Machine-learning estimates (not first-principles results)

Within ML-r²SCAN, Ca₃ScRh₈ (space group P3̄m1, No. 164) is found to have a reflectance (dip in reflectance) of 57.3 %.